Predictions of a model fitted to DFT for materials that may not exist

ML-r²SCAN+rVV10 with HSE06 band edges predicts that cubic ZnS (100) with a tetragonal YSi2 (001) overlayer (remark: this method failed a lab check) has an n-type SBH of 1.72 eV.

ML-r²SCAN+rVV10 with HSE06 band edges predicts that HfS2 (0001) with a CuAl2 (101) overlayer (remark: this method failed a lab check) has an n-type SBH of 0.23 eV.

ML-r²SCAN+rVV10 with HSE06 band edges predicts that SiSe2 (100) with a bcc W (110) overlayer (remark: this method failed a lab check) has an n-type SBH of 1.31 eV.

ML-r²SCAN+rVV10 with HSE06 band edges predicts that P6/mmm TaB2(0001) on I4/mmm Nd2O2Te(103) (remark: this method failed a lab check; 4f levels left out) has an n-type SBH of 0.53 eV.

ML-r²SCAN+rVV10 with HSE06 band edges predicts that AlN (11-20) with a hexagonal Co (0001) overlayer (remark: this method failed a lab check) has an n-type SBH of 2.85 eV.

ML-r²SCAN+rVV10 with HSE06 band edges gives Fm-3m NdTe(100) on F-43m LiZnP(110) (remark: this method failed a lab check; 4f levels left out) an n-type SBH of 0.71 eV.

ML-r²SCAN+rVV10 with HSE06 band edges gives Ba3GeO (010) with a TiW (100) [bcc (100)] overlayer (remark: this method failed a lab check) an n-type SBH of 0.48 eV.

ML-r²SCAN+rVV10 with HSE06 band edges predicts that CuFeO2 (01-12) with an Ir (100) overlayer (remark: this method failed a lab check) has an n-type SBH of 0.90 eV.

ML-r²SCAN+rVV10 with HSE06 band edges predicts that Fdd2 Y3Ge5(010) on P3121 Te(10-10) (remark: this method failed a lab check) has an n-type SBH of 0.33 eV.

ML-r²SCAN+rVV10 with HSE06 band edges gives Nb2O5 (100) with a Ta2N (11-2-1) overlayer (remark: this method failed a lab check) an n-type SBH of 0.41 eV.

ML-r²SCAN+rVV10 with HSE06 band edges gives BaCu2O2 (001) with a V (110) overlayer, fit 2 (remark: this method failed a lab check) an n-type SBH of 0.41 eV.

ML-r²SCAN+rVV10 with HSE06 band edges predicts that NaScO2 (0001) with a Ti (10-10) overlayer (remark: this method failed a lab check) has an n-type SBH of 3.36 eV.

ML-r²SCAN+rVV10 with HSE06 band edges gives BAs (110) with a SrMg (100) overlayer (remark: this method failed a lab check) an n-type SBH of 1.33 eV.

ML-r²SCAN+rVV10 with HSE06 band edges predicts that InP (110) with a MoC (11-20) overlayer (remark: this method failed a lab check) has an n-type SBH of 0.36 eV.

ML-r²SCAN+rVV10 with HSE06 band edges predicts that I4/mcm W2B(001) on Fm-3m CaO(100) (remark: this method failed a lab check) has an n-type SBH of 1.35 eV.

ML-r²SCAN+rVV10 with HSE06 band edges predicts that Ga2AsP (100) [zincblende (110)] with a CoPt (100) overlayer (remark: this method failed a lab check) has an n-type SBH of 1.08 eV.